Formula; Space group; Functional; Absorption cross section per particle volume (C_abs/V) for a small sphere immersed in water, 700 to 1350 nm [μm²/μm³]
Zr2RuSi; P21/m, #11; ML-r²SCAN; 4.55
Y2CaAl2; Cmmm, #65; ML-r²SCAN; 6.93
Pd2CuAg; P63/mmc, #194; ML-r²SCAN; 5.11
Sr2NiSbO6; R-3, #148; ML-r²SCAN; 15.4